Task: estimate the ML-r2SCAN+rVV10 result for melt-quenched amorphous Ge0.62S0.15Sb0.13Te0.1 (remark: a learned potential made the glass).
Answer: formation energy 0.1 eV/atom

Q: What does ML-r²SCAN give for a-W0.67Co0.22Zr0.11 (remark: a learned potential made the glass)?
A: The formation energy is 0.3 eV/atom.

Task: estimate the ML-r²SCAN result for a-Ni0.74Ta0.19W0.07 (remark: a learned potential made the glass).
Answer: formation energy -0.1 eV/atom

Q: What does ML-r2SCAN+rVV10 give for melt-quenched amorphous La0.7Zn0.17Ga0.13O1.42 (remark: a learned potential made the glass)?
A: The formation energy is -3.2 eV/atom.